Estimated by a model fitted to DFT

wurtzite AlN (space group P63mc), Re_Al substitutional defect next to an interstitial H atom by estimated HSE06 -> binding energy at E_F = the valence band's top -1.72 eV
o-HfO2 (space group Pca21), Ca atom occupying a Hf site next to a Re atom occupying a Hf site by ML-HSE06 -> binding energy (positive if they attract) (between neutral defects) 5.18 eV
alpha-Al2O3 (space group R-3c), W on the Al sublattice paired with the Ca_Al substitutional defect at nearest-neighbour distance by ML-estimated HSE06 -> binding energy (positive if they attract) (Ca_Al(-1) + W_Al(0) → Ca_Al–W_Al(-1)) 0.17 eV